Machine-learning estimates for real and hypothetical materials.

Q: What does ML-DFT-r2SCAN give for ScZnGa6 [P4/mmm, No. 123]?
A: The Drude plasma energy (maximum over directions) is 7.0 eV.

Q: What does ML-DFT-r2SCAN give for Be2H2Se [I-42d, No. 122]?
A: The average energy of the polar longitudinal-optic modes is 86 meV.

Q: What does ML-DFT-r2SCAN give for V2TcSi6 [C222, No. 21]?
A: The fraction of daylight transmitted by a 10-nm-thick film is 19 %.

Task: estimate the ML-DFT-r2SCAN result for NaFe12Bi6 [P2/m].
Answer: μ0M 1.13 T

Task: estimate the ML-DFT-r2SCAN result for Ta2CoGe2 [Immm, No. 71].
Answer: spectral reflectance R(λ) at 650 nm 51 %

Task: estimate the ML-DFT-r2SCAN result for NiOs2 [P-3m1, No. 164].
Answer: lowest bulk plasmon energy 17 eV

Q: What does ML-DFT-r2SCAN give for DyRhSnCa2 [I4mm, No. 107]?
A: The second-order elastic constant C11 is 82 GPa.

Task: estimate the ML-DFT-r2SCAN result for LaInPo [P4/nmm, No. 129].
Answer: spectral reflectance R(λ) at 450 nm 39 %